Neither calculated nor measured, every value below is a machine-learned model's estimate of what the named method would find. Some random noise has been added.

We report the ML-r2SCAN work of separation for the cobalt (0001)-on-Sn-terminated strontium stannate (010) interface carrying zirconium impurities at 1.3e15 cm⁻² (remark: not checked against measurements) as about 4.8 J/m².
The E_bind for neutral defects (positive means attraction) that ML-HSE06 assigns to the vacancy-zinc pair (V_Zr–Zn_Zr) in ordered Hf₀.₅Zr₀.₅O₂ (Pc, ordered alloy) is -0.1 eV.
System: one scandium atom in an interstitial position at the interface of Dy0.6Hf0.4O1.7 on SiGe3 (001) (remark: an idealized interface; a learned potential made the glass); functional: ML-r2SCAN; segregation energy (dopant energy at the best interface site minus that inside the semiconductor): -5.7 eV.
The ML-HSE06 result for the E$_{bind}$ (neutral pair from neutral constituents, energy released on pairing) of Au on Si's site next to Au on Si's site in 4H-SiC (P63mc) is about 1.3 eV.
Checked the ML-HSE06 interstitial detachment energy (cost of moving the added interstitial far from the cluster, all species neutral) for interstitial aluminum attached to the Sn2V complex in diamond cubic silicon (Fd-3m, No. 227) and got 4.3 eV.
